Machine-learning estimates for known or invented materials (not calculations):

When monoclinic potassium hafnium fluoride (K2HfF6) [C2/c] is calculated with ML-HSE, the electronic permittivity is 2.17.
When P21/c NdCuS2(001) on I4mm Pb2ZrTiO6(110) [perovskite (100)] is calculated with ML-r2SCAN+rVV10 (remark: this method failed a lab check), the work of separation is 1.04 J/m².
When amorphous ZnGaPOx (Zn:Ga:P = 66:24:10) is calculated with ML-r2SCAN+rVV10 (remark: a learned potential made the glass), the density is 5.02 g/cm³.
When Cl on O's site in NaCaSiO3(OH) [P21] is calculated with ML-DD-RSH-CAM (remark: further charges may be stable), the transition level above valence band (+1/0) is 6.68 eV.
We ran ML-r²SCAN on monoclinic actinium selenide (AcSe2) [P2_1/c] and found that its bulk modulus is 61 GPa.
We ran ML-r²SCAN on monoclinic calcium gold germanide (Ca6Au3Ge5) [Cm] and found that its plasma frequency is 2.45 eV.
We ran ML-r²SCAN on monoclinic barium lanthanum nitride (Ba3La2N4) [C2/c] and found that its estimated band gap is 0.85 eV.
We ran ML-r2SCAN+rVV10 on orthorhombic lithium barium bismuth telluride (LiBa3BiTe2) [Pmn2_1] and found that its estimated band gap is 1.20 eV.
When orthorhombic Al4CdSSb4 [Pmn2_1] is calculated with ML-HSE, the estimated band gap is 1.59 eV.
When WIr on CdZnTe2(110) is calculated with ML-r²SCAN, the interface energy is 1.55 J/m².
When triclinic C10H4Fe2O7S [P-1] is calculated with ML-r2SCAN+rVV10, the energy of formation is -0.51 eV per atom.
We ran ML-r2SCAN with HSE06 band edges on the YZn3/AlSb(001) metal-semiconductor junction (remark: this method failed a lab check) and found that its electron barrier is 0.70 eV.